Within ML-DFT-HSE06, a N-on-O substitution in Cu2GaAlO4 (P-3m1, #164) (remark: further charges may be stable) is found to have a trap level Et − Ev (1−/0) of 0.60 eV.
A N-on-Se substitution in Ag2Ga2SeS3 (C2, #5) was studied in ML-DFT-HSE06 (remark: further charges may be stable), where its trap level Et − Ev (1−/0) equals 0.40 eV.
Within ML-DD-RSH-CAM, a S vacancy in YCuS2 (P21/c, #14) (remark: further charges may be stable) is found to have a trap level Et − Ev (1−/0) of 2.39 eV.
An O-on-Te substitution in Co2Ge3Te3 (R-3, #148) was studied in ML-r2SCAN with HSE06 band edges (remark: further charges may be stable), where its trap level Et − Ev (1−/0) equals 0.85 eV.
Within ML-DFT-HSE06, an As vacancy in CdGaAsS (R3m, #160) (remark: further charges may be stable) is found to have a trap level Et − Ev (1−/0) of 1.07 eV.
A F-on-Te substitution in Ga2TeSe2 (I41md, #109) was studied in ML-r2SCAN+rVV10 with HSE06 band edges (remark: further charges may be stable), where its trap level Et − Ev (1−/0) equals 1.31 eV.
A Si-on-B substitution in Ba2Mg(BO3)2 (R-3m, #166) was studied in ML-r2SCAN with HSE06 band edges (remark: further charges may be stable), where its trap level Et − Ev (1−/0) equals 3.55 eV.
Hg vacancy in Ag2HgGeS4 (Pmn21) was studied in ML-DFT-HSE06 (remark: further charges may be stable), where its trap level Et − Ev (1−/0) equals 0.29 eV.
A S vacancy in MgGa12Hg2As12S3 (R3m, #160) was studied in ML-r2SCAN with HSE06 band edges (remark: further charges may be stable), where its trap level Et − Ev (1−/0) equals 0.96 eV.
Within ML-r2SCAN with HSE06 band edges, a N-on-O substitution in V2WO8 (Cm, #8) (remark: further charges may be stable) is found to have a trap level Et − Ev (1−/0) of 1.77 eV.
A Ti antisite on the Ir site in Pb2IrTiO6 (P4mm, #99) was studied in ML-r2SCAN with HSE06 band edges (remark: further charges may be stable), where its trap level Et − Ev (1−/0) equals 0.91 eV.
An Al-on-Si substitution in RuSi (P213, #198) was studied in ML-DD-RSH-CAM (remark: further charges may be stable), where its trap level Et − Ev (1−/0) equals 0.00 eV.
Within ML-r2SCAN+rVV10 with HSE06 band edges, a Zr-on-Al substitution in CdAlSbS (R3m, #160) (remark: further charges may be stable) is found to have a trap level Et − Ev (1−/0) of 1.23 eV.
A Zn-on-In substitution in ordered In0.75Al0.25As (P-43m, #215) was studied in ML-r2SCAN+rVV10 with HSE06 band edges (remark: further charges may be stable), where its trap level Et − Ev (1−/0) equals 0.02 eV.
C on O's site in Ba8In8O19 (Cm) was studied in ML-DFT-HSE06 (remark: further charges may be stable), where its trap level Et − Ev (1−/0) equals 2.06 eV.
Within ML-r2SCAN with HSE06 band edges, interstitial H in sulvanite-type Cu3VSe4 (remark: further charges may be stable) is found to have a trap level Et − Ev (1−/0) of 1.23 eV.
A Li-on-Ge substitution in chalcopyrite MgGeP2 was studied in ML-DFT-HSE06 (remark: further charges may be stable), where its trap level Et − Ev (1−/0) equals 0.65 eV.
Within ML-r2SCAN+rVV10 with HSE06 band edges, N on S's site in TeMo2WS4O4 (P-6m2) (remark: further charges may be stable) is found to have a trap level Et − Ev (1−/0) of 0.33 eV.
A Zn-on-O substitution in C10H6N2O4 (P-1, #2) was studied in ML-r2SCAN+rVV10 with HSE06 band edges (remark: further charges may be stable), where its trap level Et − Ev (1−/0) equals 2.31 eV.
Within ML-r2SCAN with HSE06 band edges, a Mo antisite on the Ag site in LiScGaAgMo4O16 (P-1, #2) (remark: further charges may be stable) is found to have a trap level Et − Ev (1−/0) of 3.46 eV.
Within ML-DFT-HSE06, a Ca-on-Mg substitution in CuMgVO4 (Cmcm, #63) (remark: further charges may be stable) is found to have a trap level Et − Ev (1−/0) of 2.41 eV.
A Co-on-Mg substitution in Mg3WN4 (Pmn21, #31) was studied in ML-r2SCAN with HSE06 band edges (remark: further charges may be stable), where its trap level Et − Ev (1−/0) equals 3.86 eV.
A vanadium-on-Ti substitution in Ca2TiS4 (Pnma, #62) was studied in ML-DD-RSH-CAM (remark: further charges may be stable), where its trap level Et − Ev (1−/0) equals 2.40 eV.
Within ML-r2SCAN+rVV10 with HSE06 band edges, a Sb-on-Ge substitution in Ag2CdGeTeSe3 (Cm, #8) (remark: further charges may be stable) is found to have a trap level Et − Ev (1−/0) of 0.74 eV.